Crystal & Symmetry & Case & Theory & Remark & Result \\
\hline
orthorhombic NaNd$_2$AgS$_4$ & Cmcm & - & ML-r2SCAN & - & static dielectric constant 16.6 \\
tetragonal Ag$_6$AuBi & P4/mmm & - & ML-r2SCAN & - & predicted band gap 0.00 eV \\
YZrRe2Pd2 & Cmc21 & (010) surface & ML-r2SCAN & - & surface formation energy 1.79 J/m² \\
monoclinic Ti$_2$Ir$_2$BiAs & Pm & S substitutional on As & ML-HSE06 & further charges may be stable & (+/0) donor level above the valence band 1.17 eV \\
triclinic Sr$_3$Ta$_3$Ga$_8$BiO$_{24}$ & P-1 & - & ML-r²SCANh & - & static dielectric constant 18.1 \\
amorphous Si58Al33Sr9 oxide & - & - & ML-r2SCAN & a learned potential made the glass & energy of formation -3.03 eV/atom \\
Sc(0001)/single-layer GaS junction & - & - & ML-r²SCAN+rVV10 & - & unrelaxed W$_{sep}$ 5.98 J/m² \\
crystalline Pd$_3$Ir deposited on a-ZrO$_2$ & - & - & ML-r2SCAN & a learned potential made the glass; this method failed a lab check & effective work function 4.99 eV \\
tetragonal Y$_5$InAgPt & I4mm & - & ML-r2SCAN & - & incompressibility 63 GPa \\
WO$_3$(010) (monoclinic tungsten trioxide type)/Ga(010) interface & - & - & ML-r²SCAN+rVV10 with HSE06 band edges & - & n-SBH -0.11 eV \\
CdMgS (25% Cd)–AlGaAs (6.25% Al) heterointerface, (110) orientation, at the in-plane lattice constant of InP & - & - & ML-HSE06 + SOC & this method failed a lab check & valence band offset of Cd$_{0.25}$Mg$_{0.75}$S with respect to Al$_{0.0625}$Ga$_{0.9375}$As -2.10 eV \\
cubic trimagnesium dinitride & - & C substitutional on N & ML-HSE06 & further charges may be stable & (+/0) donor level above the valence band 0.84 eV \\
InAlAs$_2$(001)/LaIr$_2$ interface & - & - & ML-r²SCAN with HSE06 band edges & this method failed a lab check & n-SBH 0.28 eV \\
amorphous As52Al28Ta20 oxide & - & - & ML-HSE06 & a learned potential made the glass & predicted bandgap with tail states 4.75 eV \\
rhombohedral Rb$_3$CaY$_3$Te$_7$(11-20) slab & R3m & from the bulk band edges & ML-HSE06 & - & ionization potential (IP) 4.51 eV \\
non-crystalline (HfO$_2$)$_{0.87}$(TiO$_2$)$_{0.13}$ & - & - & ML-r²SCAN with HSE06's shift & a learned potential made the glass; this method failed a lab check & predicted Tauc-plot optical bandgap 4.37 eV \\
monoclinic TlPHS$_3$ & C2/m & - & ML-r2SCAN & - & hole effective mass m$_h$* 1.09 mₑ \\
fcc copper & - & S as a dilute alloying solute & ML-r2SCAN & - & enthalpy of solution from the pure element 0.70 eV \\
KCl(001) (rock salt type)/Pd(111) interface & - & - & ML-r²SCAN+rVV10 & this method failed a lab check & separation work 0.56 J/m² \\
amorphous Al38Hf38La24 oxynitride with 40% N & - & - & ML-r²SCAN+rVV10 & a learned potential made the glass & density 6.72 g/cc \\
CaYAgTe3 & P21/m & Y on Ca's site & ML-HSE06 & further charges may be stable & (+/0) donor level above the valence band 1.10 eV \\
monoclinic Zn$_3$Te$_2$Se & Cc & O substitutional on Se, Δμ at the growth limit of lowest defect ΔH$_f$ & ML-r²SCAN+rVV10 with HSE06 band edges & further charges may be stable & defect formation energy at mid-gap 1.18 eV \\
BiYO$_3$–Ba$_{0.5}$Sr$_{0.5}$ZrO$_3$ heterointerface, (001) orientation, at the in-plane lattice constant of BiInO$_3$ & - & - & an ML model of a dielectric-dependent hybrid + SOC & this method failed a lab check & valence band offset of BiYO$_3$ with respect to Ba$_{0.5}$Sr$_{0.5}$ZrO$_3$ 1.31 eV \\
Mg2SiSe4 & I-42m & - & ML-HSE06 & - & high-frequency relative permittivity 4.55 \\